Approximate values from a learned model for possibly hypothetical materials.

compound & symmetry & system & theory & remark & ionization potential [eV] \\
\hline
triclinic Cs1 Re1 S8 V3 & P-1 & (001) surface plane, from the bulk band edges & ML-DFT-HSE06 & - & 3.2 \\
CaPbTe2 & P321 & (11-21) surface, from the bulk band edges & ML-DFT-HSE06 & - & 5.0 \\
YBe$_2$Ge$_2$N$_2$O$_4$ & C2/m, monoclinic & (001) slab, from the bulk band edges & ML-DFT-r2SCAN & - & 5.4 \\
gallium nitride & F$\bar{4}$3m, cubic & (110) slab, from the bulk band edges & ML-DFT-HSE06 & - & 6.5 \\
Ba2P3 & P21/c & (010) surface, from the bulk band edges & ML-DFT-HSE06 & - & 3.2 \\
H11C10N9O6 & P3 & (10-11) surface, from the bulk band edges & ML-DFT-HSE06 & - & 7.4 \\
NaPrSnO$_4$ & P4/nmm, tetragonal & (001) slab, from the bulk band edges & ML-DFT-r2SCAN & 4f levels left out & 5.3 \\
MnPbO$_3$ & R$\bar{3}$, rhombohedral & (0001) slab, from the bulk band edges & ML-DFT-HSE06 & - & 4.8 \\
Cu$_3$SnO$_5$ & P2$_1$, monoclinic & (10$\bar{1}$) slab, from the bulk band edges & ML-DFT-r2SCAN & - & 5.7 \\
AgZnBSe$_3$ & I$\bar{4}$2d, tetragonal & (110) slab, from the bulk band edges & ML-DFT-HSE06 & - & 5.9 \\
cesium carbonate & C2/m, monoclinic & (001) slab, from the bulk band edges & ML-DFT-HSE06 & - & 4.2 \\
C$_{15}$H$_{17}$CuN$_5$O & P$\bar{1}$, triclinic & (101) slab, from the bulk band edges & ML-r²SCAN+rVV10 & - & 5.2 \\
MgFe2W3O13 & Cmcm & (110) surface, from the bulk band edges & ML-DFT-r2SCAN & - & 8.3 \\
Ga2Se3 & Cc & (010) surface, from the bulk band edges & ML-r²SCAN+rVV10 & - & 5.7 \\
YBiO$_3$ & C2/c, monoclinic & (111) slab, from the bulk band edges & ML-DFT-r2SCAN & - & 5.5 \\
Ga3InO6 & R-3 & (10-14) surface, from the bulk band edges & ML-DFT-HSE06 & - & 8.2 \\
K$_2$NdYRu$_2$S$_8$ & Pmna, orthorhombic & (010) slab, from the bulk band edges & ML-DFT-HSE06 & 4f levels left out & 4.1 \\
Ca$_3$Cu$_2$Zn$_2$N$_4$ & P$\bar{3}$m1, trigonal & (01$\bar{1}$3) slab, from the bulk band edges & ML-DFT-r2SCAN & - & 3.0 \\
BiSbS$_3$ & Pnma, orthorhombic & (201) slab, from the bulk band edges & ML-DFT-HSE06 & - & 6.0 \\
CuSiO3 & Pnma & (210) surface, from the bulk band edges & ML-DFT-r2SCAN & - & 6.9 \\
BaCo$_2$(PO$_4$)$_2$ & P$\bar{1}$, triclinic & (010) slab, from the bulk band edges & ML-r²SCAN+U & - & 6.3 \\
phosphorus pentasulfide & Fdd2, orthorhombic & (100) slab, from the bulk band edges & ML-DFT-HSE06 & - & 7.1 \\
C$_{11}$H$_9$F$_2$N$_3$O$_2$ & P2$_1$, monoclinic & (001) slab, from the bulk band edges & ML-DFT-HSE06 & - & 6.5 \\
C3H9Li2NO7S & P-1 & (100) surface, from the bulk band edges & ML-DFT-HSE06 & - & 7.3 \\